Approximate values: calculated results with some random noise added.

As for the ZrSeS/PtSe2 vdW heterojunction (remark: this method failed a lab check: barrier for holes), the VBO (PtSe2 − ZrSeS) with approximate r2SCAN+rVV10 with HSE06 band edges comes out at 0.84 eV.
If approximate r2SCAN+rVV10 with HSE06 band edges is used for the PtSTe/MoS2 vdW heterojunction (remark: this method failed a lab check: barrier for holes), the resulting VBO (MoS2 − PtSTe) is about -1.48 eV.
Note on PtSSe on Mo0.75W0.25Te2 (remark: this method failed a lab check: barrier for holes): VBO (Mo0.75W0.25Te2 − PtSSe) with approximate r2SCAN+rVV10 with HSE06 band edges is about 1.14 eV.
The VBO (PtTeS − PtS2) for the PtS2/PtTeS vdW heterojunction (remark: this method failed a lab check: barrier for holes), according to approximate r2SCAN+rVV10 with HSE06 band edges, is 0.5 eV.
For the VBO (SnS2 − PtSe2) of PtSe2 on SnS2 (remark: this method failed a lab check: barrier for holes), approximate r2SCAN+rVV10 with HSE06 band edges yields about -1.1 eV.
What does approximate r2SCAN+rVV10 with HSE06 band edges give for the VBO (MoSe2 − CdCl2) of CdCl2 on MoSe2 (remark: this method failed a lab check: barrier for holes)? about 3.10 eV.
When the WSeS/phosphorene vdW heterojunction (remark: this method failed a lab check: barrier for holes) is treated with approximate r2SCAN+rVV10 with HSE06 band edges, the VBO (phosphorene − WSeS) is about 0.50 eV.
If you need the VBO (In2Se3-oct − CaFI) for the CaFI/In2Se3-oct vdW heterojunction (remark: this method failed a lab check: barrier for holes), approximate r2SCAN+rVV10 with HSE06 band edges gives about 0.07 eV.
The short answer is that the approximate r2SCAN+rVV10 with HSE06 band edges VBO (MoSe2 − PtTeS) for the PtTeS/MoSe2 vdW heterojunction (remark: this method failed a lab check: barrier for holes) is 0.96 eV.
With approximate r2SCAN+rVV10 with HSE06 band edges, the VBO (MoTeSe − WTeS) for the WTeS/MoTeSe vdW heterojunction (remark: this method failed a lab check: barrier for holes) is about 0.09 eV.
Approximate r2SCAN+rVV10 with HSE06 band edges predicts the VBO (MoSTe − Mo0.75W0.25Se2) for the Mo0.75W0.25Se2/MoSTe vdW heterojunction (remark: this method failed a lab check: barrier for holes) to be 0.8 eV.
For the Cu2WS4/InSe vdW heterojunction (remark: this method failed a lab check: barrier for holes), the VBO (InSe − Cu2WS4) expected from approximate r2SCAN+rVV10 with HSE06 band edges is -0.47 eV.
